Machine-learning estimates, not calculations

Formula  Symmetry  System  Theory  Remark  Result
4H-SiC  -  platinum at a silicon site paired with a V_Si vacancy  surrogate HSE06  shallow levels aren't counted  +1/0 ionization level above the VBM 0.38 eV
polar orthorhombic HfO2  -  Hf monovacancy as a nearest neighbour of Al on the Hf sublattice  estimated HSE06  -  energy gain upon Al_Hf(-1) + v_Hf(-4) → Al_Hf–v_Hf(-5) -0.02 eV
h-BN  P63/mmc  F on the N site paired with N in place of one B atom  ML-HSE06  -  fixed-charge binding energy (q = +1) 3.35 eV
wurtzite AlN  -  interstitial Na immediately neighbouring interstitial Al  ML-estimated HSE06  shallow levels aren't counted  thermodynamic charge transition level (+4/+2) from the valence band 2.86 eV
wurtzite BeO  -  Fe on the Be sublattice paired with a single Br atom replacing O at nearest-neighbour distance  ML-HSE06  -  binding energy (positive if they attract) (Br_O(+1) + Fe_Be(0) → Br_O–Fe_Be(+1)) 0.41 eV
alpha-quartz SiO2  P3221  As in place of one Si atom paired with a B_Si substitution  surrogate HSE06  shallow levels aren't counted  transition level above valence band (+1/0) 0.73 eV
β-Ga2O3  C2/m  N_O-Sn_Ga pair  estimated HSE06  -  binding energy, neutral complex from neutral partners 2.48 eV
bixbyite In2O3  -  +2 state of Re in interstitial configuration  ML-HSE06  -  hopping barrier for long-range diffusion 1.94 eV